Machine-learning estimates, not calculations

Fm-3m Al(111) on R-3m KErTe2(11-20) / ML-estimated r2SCAN+rVV10 (remark: this method failed a lab check: work of separation) / interfacial work of separation 0.64 J/m^2
cubic cesium fluoride (100) on top of tetragonal CZTSe(100) / ML-estimated r2SCAN+rVV10 / interfacial work of separation 0.24 J/m^2